Ru-doped Al at 450 K | ML-DFT-r2SCAN | Gibbs free energy of grain boundary segregation: -0.48 eV
Y-doped Ag at 550 K | ML-DFT-r2SCAN | Gibbs free energy of grain boundary segregation: -0.42 eV
Tl-doped Ni at 400 K | ML-DFT-r2SCAN | Gibbs free energy of grain boundary segregation: -0.99 eV
V in Ni at 900 K | ML-DFT-r2SCAN | Gibbs free energy of grain boundary segregation: -0.18 eV